# Learned estimates of DFT results for real and hypothetical materials

Crystal	Symmetry	Case	Theory	Remark	Result
Cu2CdGeTe4	No. 121	substitutional nitrogen on the tellurium site (NTe)	ML-r2SCAN+rVV10 with HSE06 band edges	further charges may be stable	transition level ε(−/0) measured from the VBM 0.03 eV
Pt(001)/TaN(001) (rock salt type)	-	-	ML-r2SCAN+rVV10	this method failed a lab check	ideal work of separation (W_sep) 4.29 J m-2
Al3Sc(111)/HfO2(101) (tetragonal zirconia type)	-	-	ML-r2SCAN+rVV10	this method failed a lab check	ideal work of separation (W_sep) 1.17 J m-2
amorphous Zr63La37 oxide	-	-	ML-DFT (r2SCAN)	a learned potential made the glass	DC dielectric constant 24.6
a-SiO2/(Ac,Pr)Ox/a-HfO2 (Ac:Pr = 75:25 in the interlayer)	-	-	ML-DFT (r2SCAN)	a learned potential made the glass; this method failed a lab check; the HfO2 is largely crystalline	ΔVt -0.604 V
Pd9Ga2Ca	P4/mmm	-	ML-DFT (r2SCAN)	-	compression modulus 150 GPa
Y3Pd7Au2	P2/m	neutral Y vacancy, Y-rich	ML-DFT (r2SCAN)	-	defect formation energy 4.13 eV
La2Ir3Sn5	Ibam	Ir and Sn on each other's sites, charge: 0	ML-DFT (r2SCAN)	-	ΔE for site exchange of a nearby atom pair 1.80 eV
CaGe	No. 63	-	ML-r2SCAN+rVV10	-	compression modulus 53 GPa
a-ZrO2 covered by crystalline Au3V, interfacial oxygen 7 nm⁻²	-	-	ML-DFT (r2SCAN)	a learned potential made the glass; this method failed a lab check	effective workfunction Φ_eff 5.37 eV
Sc6Co6Ge3O23	No. 136	-	ML-DFT (PBEsol)	-	modulus of elasticity in shear 88 GPa
ErSb/N-terminated diamond(111)	-	-	ML-DFT (r2SCAN)	-	interfacial energy per unit area (γ_int) 3.61 J m-2
Co(0001)/Sr-ended orthorhombic perovskite-structured SrHfO3(010)	-	-	ML-r2SCAN+rVV10	this method failed a lab check	ideal work of separation (W_sep) 1.20 J m-2
SrSnS3	Pnma	interstitial Co	ML-hybrid DFT (HSE06)	further charges may be stable	transition level ε(0/+) measured from the VBM 1.48 eV
LiTaO3	No. 161	substitutional tellurium on the oxygen site (TeO), in the growth limit that most favours this defect	ML-r2SCAN with HSE06 band edges	further charges may be stable	formation energy (EF = Eg/2) 2.47 eV
Tl2Fe3CuGa4	No. 115	-	ML-DFT (r2SCAN)	-	modulus of elasticity in shear 25.4 GPa